According to ML-r2SCAN, MgPtMoO6 [P42nm, no. 102] has a hole effective mass m_h* of 2.76 m_e.

According to ML-r²SCAN+rVV10, AsSeCl [P21/c, no. 14] has a hole effective mass m_h* of 1.24 m_e.

At the ML-r²SCAN+rVV10 level, C7H6BBiO2 [P21/c] shows a hole effective mass m_h* of 2.60 m_e.

At the ML-r²SCAN+rVV10 level, ZnGa2HfS6 [P1] shows a hole effective mass m_h* of 1.26 m_e.